Neural-network predictions for possibly hypothetical materials (not first-principles results).

amorphous Zr₂₈.₁K₁₀.₄O₆₁.₅; ML-r2SCAN+rVV10 (remark: a learned potential made the glass); mass per unit volume 4.79 g/cm³